Output of a DFT surrogate for possibly hypothetical materials (not first-principles results):

Compound	Space group	Case	Theory	ΔE for site exchange of a nearby atom pair [eV]
O13 Sb6	Imm2, no. 44	(Sb_O + O_Sb) defect complex, charge: 0	ML-r2SCAN meta-GGA	7.2